Surrogate-model predictions

With ML-estimated HSE06, we obtain for substitutional C on the O site adjacent to the Ta-on-Si substitution in sinoite (Si2N2O) a binding energy at E_F = the valence band's top of -0.43 eV.
Calculations on a complex of an extra, interstitial Fe atom and a N interstitial in wurtzite BeO with surrogate HSE06 yield a complex binding energy with E_F at mid-gap of 2.01 eV.